formula; space group; case; functional; remark; result
Ta3Au–ZrO2 interface; -; -; ML-DFT (r2SCAN); "a learned potential made the glass; this method failed a lab check"; effective work function (EWF) 3.99 eV
Al0.4375In0.5625P/AlP0.5625As0.4375 heterojunction, strained to In0.75Ga0.25P (001); -; -; ML-HSE06 + spin-orbit coupling; this method failed a lab check; band offset VBM(first layer) − VBM(second layer) -0.05 eV
C28H16N10NiS4; I-4, #82; -; ML-hybrid DFT (HSE06); -; estimated Eg 2.42 eV
CaMgRh2O5; P6_3/mmc, #194; -; ML-DFT (r2SCAN); without LO-TO splitting; highest Γ-point phonon frequency 664 cm⁻¹
LaIn0.75Sc0.25O3/SrSn0.25Hf0.75O3 heterojunction, strained to PbZr0.25Ti0.75O3 (001); -; -; an ML model of a dielectric-dependent hybrid + spin-orbit coupling; this method failed a lab check; band offset CBM(second layer) − CBM(first layer) 0.43 eV
amorphous Sb16S34Se50; -; -; ML-r²SCAN+D3; a learned potential made the glass; ΔE_form 0.02 eV/atom
Cu3Ga3Te4Se2; C2, #5; yttrium substitutional on copper; ML-r²SCAN+rVV10 with HSE06 band edges; further charges may be stable; ε(+/0) − Ev 1.01 eV
C16H13Cl3N2O3S; P1, #1; -; ML-hybrid DFT (HSE06); -; estimated Eg 4.08 eV
HfNb3Co8; R3m, #160; -; ML-DFT (r2SCAN); -; E_form -0.12 eV/atom
a-Si0.49Al0.3B0.21O1.617N0.085; -; -; ML-DFT (r2SCAN); a learned potential made the glass; static dielectric constant 4.78
Sr4Ac4HfO12; P-1, #2; -; ML-DFT (r2SCAN); -; optical dielectric constant calculated with r2SCAN 3.81
Mn4AlSiC2; P-6m2, #187; -; ML-DFT (r2SCAN); -; ωp 2.65 eV
a-C85H15 (at.%, ρ = 2.310 g/cm³); -; -; ML-r²SCAN+rVV10; a learned potential made the glass; tensile modulus 293 GPa
BaPa2O6; P-3m1, #164; protactinium interstitial; ML-hybrid DFT (HSE06); further charges may be stable; ε(+/0) − Ev 4.26 eV
Ca2Al3Sn; R-3m; (11-20) surface; ML-DFT-PBEsol; -; surface energy σ 0.90 J/m²
Ag6AuSn; P-6m2, #187; -; ML-DFT (r2SCAN); -; ωp 6.17 eV
Ba3YLaS6(12-32) surface; R-3c, #167; from the bulk band edges; ML-r²SCAN+rVV10; -; valence band maximum below the vacuum level 4.81 eV
Ni3Ge9Pd2Pt4; C2/m, #12; -; ML-DFT (r2SCAN); -; ωp 4.20 eV
K3WN3; Cc, #9; -; ML-DFT (r2SCAN); without LO-TO splitting; highest Γ-point phonon frequency 995 cm⁻¹
Sr5Si2As6; I-4m2, #119; lanthanum substitutional on strontium; ML-r²SCAN with HSE06 band edges; further charges may be stable; ε(+/0) − Ev 0.95 eV
Ca3CdO4; P-3m1, #164; -; ML-DFT (r2SCAN); without LO-TO splitting; highest Γ-point phonon frequency 521 cm⁻¹
TlInAl2Br8; R-3, #148; -; ML-r²SCAN+rVV10; -; effective mass (holes) 3.4 m₀
Ca2MgO2Cl2; I4/mmm, #139; -; ML-r²SCAN+rVV10; -; E_form -2.96 eV/atom
La3LuGa4O12; R3c; -; ML-DFT (r2SCAN); -; static dielectric constant 28.7